Estimated by a model fitted to DFT

Crystal & Method & Remark & W$_{sep}$ [J/m^2] \\
\hline
cubic HfIr$_3$(110)/cubic Li$_3$Sb(110) interface & ML-r2SCAN+rVV10 & this method failed a lab check: work of separation & 2.66 \\
AgMg(110) on TiO2-ended SrTiO3(001) (cubic perovskite structure) & ML-r2SCAN+rVV10 & this method failed a lab check: a work of adhesion's change between two substrates & 1.29 \\
hexagonal LaCu$_2$(10-11)/rhombohedral GaGeTe(0001) interface & ML-r2SCAN+rVV10 & this method failed a lab check: work of separation & 0.73 \\
tetragonal Sr$_4$P$_2$O(101)/orthorhombic PbO(100) interface & ML-r2SCAN+rVV10 & - & 0.55 \\
orthorhombic HfSi(210)/hexagonal YCu$_5$(10-10) interface & ML-r2SCAN+rVV10 & - & 2.69 \\
orthorhombic GeSe(100)/cubic YNiBi(100) interface & ML-r2SCAN+rVV10 & - & 1.14 \\
tetragonal Ba$_2$Nb$_5$O$_9$(001)/cubic Cu$_3$NbSe$_4$(100) interface & ML-r2SCAN+rVV10 & this method failed a lab check: work of separation & 1.47 \\
trigonal SiTe$_2$(0001)/cubic CuAu$_3$(111) interface & ML-r2SCAN+rVV10 & - & 1.03 \\
cubic Ir(111)/cubic NdS(100) interface & ML-r2SCAN+rVV10 & - & 2.76 \\
rhombohedral MgTiO$_3$(10-14)/cubic Dy$_2$O$_3$(110) interface & ML-r2SCAN+rVV10 & - & 1.94 \\
Ce(111) on B-ended NbB2(0001) (aluminium diboride structure) & ML-r2SCAN+rVV10 & this method has passed no lab check, and failed one on pairs that react & 4.97 \\
orthorhombic TaB(111)/hexagonal FeSn(10-10) interface & ML-r2SCAN+rVV10 & - & 2.92 \\
cubic LiCl(100)/orthorhombic CdUO$_4$(010) interface & ML-r2SCAN+rVV10 & - & 0.45 \\
orthorhombic La$_3$TaO$_7$(110)/orthorhombic Ag$_3$PS$_4$(010) interface & ML-r2SCAN+rVV10 & - & 0.95 \\
cubic Ir(100)/cubic ThSe(100) interface & ML-r2SCAN+rVV10 & - & 3.73 \\
cubic TaIr$_3$(111)/cubic GaAs(110) interface & ML-r2SCAN+rVV10 & this method failed a lab check: work of separation & 2.61 \\
tetragonal LaCuOS(102)/tetragonal PbTiO$_3$(100) interface & ML-r2SCAN+rVV10 & - & 1.53 \\
orthorhombic NiSi(111)/orthorhombic PbBr$_2$(001) interface & ML-r2SCAN+rVV10 & this method failed a lab check: work of separation & 0.92 \\
Fd-3m Ge(111) on P4/mmm K2PtCl4(100) & ML-r2SCAN+rVV10 & - & 0.31 \\
hexagonal CoSn(20-21)/tetragonal AgYTe$_2$(001) interface & ML-r2SCAN+rVV10 & this method failed a lab check: work of separation & 0.98 \\
hexagonal MoN(10-10)/hexagonal Zr$_3$Al$_3$C$_5$(0001) interface & ML-r2SCAN+rVV10 & - & 2.98 \\
tetragonal Hf$_2$Si(101)/hexagonal TiSe(10-10) interface & ML-r2SCAN+rVV10 & - & 1.8 \\
cubic Co$_2$FeAl(111)/tetragonal NbTe$_4$(100) interface & ML-r2SCAN+rVV10 & - & 2.03 \\
hexagonal Zr$_5$Si$_3$(0001)/hexagonal WB$_2$(0001) interface & ML-r2SCAN+rVV10 & - & 4.72 \\
Cd(0001) on top of N-terminated Ti$_3$AlN(001) & ML-r2SCAN+rVV10 & this method has passed no lab check, and failed one on pairs that react & 1.47 \\
orthorhombic Nb$_2$C(011)/cubic NdCd(110) interface & ML-r2SCAN+rVV10 & - & 2.46 \\
tetragonal Pr$_2$O$_2$Te(101)/orthorhombic GeSe(100) interface & ML-r2SCAN+rVV10 & - & 0.5 \\
hexagonal TaSi$_2$(10-10)/cubic BaO(100) interface & ML-r2SCAN+rVV10 & this method failed a lab check: work of separation & 1.94 \\
Zn(0001) on top of TiAl-terminated Ti$_3$AlN(001) & ML-r2SCAN+rVV10 & this method has passed no lab check, and failed one on pairs that react & 2.1 \\
cubic SrHg(111)/tetragonal SeO$_2$(100) interface & ML-r2SCAN+rVV10 & this method failed a lab check: work of separation & 2.17 \\
rhombohedral MoS$_2$(0001)/cubic CdS(111)B interface & ML-r2SCAN+rVV10 & - & 0.35 \\
hexagonal Mo$_2$GaC(0001)/tetragonal Ba$_2$SnO$_4$(001) interface & ML-r2SCAN+rVV10 & this method failed a lab check: work of separation & 1.25 \\